Surrogate-model predictions

Task: estimate the ML-predicted r2SCAN result for migration of interstitial S in GeO2 (P3121) (α-quartz, charge -2).
Answer: migration barrier 0.46 eV

Q: What does ML-HSE06 give for the Lu_Ga-V_Ga complex in wurtzite GaN (P63mc) (remark: shallow levels aren't counted)?
A: The energy of the +1/0 transition above the valence band top is 0.61 eV.